Surrogate-model predictions

ML-r2SCAN meta-GGA gives a dilute Ag solute in Ru (P63/mmc) a solution energy referenced to the solute's elemental chemical potential of 2.03 eV.